Estimated by a model fitted to DFT

ML-r2SCAN+rVV10 gives TiRu(100)/lead selenide (100) (remark: this method failed a lab check: work of separation) a W_sep of 2.39 J/m². ML-r2SCAN+rVV10 predicts that CuAl(001)/zinc gallate (111) (remark: this method failed a lab check: work of separation) has a W_sep of 2.65 J/m². ML-r2SCAN+rVV10 predicts that rhodium silicide (110)/Cu2HgGeS4(110) (remark: this method failed a lab check: work of separation) has a W_sep of 1.25 J/m². ML-r2SCAN+rVV10 gives osmium(0001)/SrPd5(0001) a W_sep of 4.48 J/m². ML-r2SCAN+rVV10 predicts that ZrRh3(100)/Cu3VS4(100) (remark: this method failed a lab check: work of separation) has a W_sep of 2.09 J/m². ML-r2SCAN+rVV10 predicts that P6/mmm TaB2(0001) on P4/nmm TaMoN(001) has a W_sep of 3.03 J/m². ML-r2SCAN+rVV10 predicts that β-Co(111)/cadmium telluride (111)A (remark: this method failed a lab check: work of separation) has a W_sep of 1.57 J/m². ML-r2SCAN+rVV10 gives Fd-3m Si(110) on Cmcm Gd3NbO7(100) a W_sep of 1.51 J/m². ML-r2SCAN+rVV10 predicts that I4/mcm TiSb2(101) on P21/c LaVO4(010) (remark: this method failed a lab check: work of separation) has a W_sep of 0.93 J/m². ML-r2SCAN+rVV10 predicts that BaMoO3(100)/potassium telluride (111) (remark: this method failed a lab check: work of separation) has a W_sep of 0.52 J/m². ML-r2SCAN+rVV10 predicts that tin(100) on yttrium tantalate (010) (remark: this method failed a lab check: a work of adhesion's change between two substrates) has a W_sep of 0.44 J/m². ML-r2SCAN+rVV10 gives Ti5Al2C3(0001)/molybdenum disilicide (101) a W_sep of 4.21 J/m². ML-r2SCAN+rVV10 gives NdCd(100)/InGaN2(010) [wurtzite (10-10)] (remark: this method failed a lab check: work of separation) a W_sep of 3 J/m². ML-r2SCAN+rVV10 gives Cu3Au(110)/tantalum diboride (10-12) a W_sep of 3.67 J/m². ML-r2SCAN+rVV10 predicts that YAg(111)/molybdenum(100) has a W_sep of 3.08 J/m². ML-r2SCAN+rVV10 gives manganese antimonide (10-10)/AuZn(100) a W_sep of 1.65 J/m².